Ba2RaSn2Sb4 in P1 by ML-r2SCAN+rVV10 → elastic constant (C13) 19 GPa
CaAl3Rh4 in R-3m, rhombohedral by ML-r2SCAN → elastic constant (C13) 85 GPa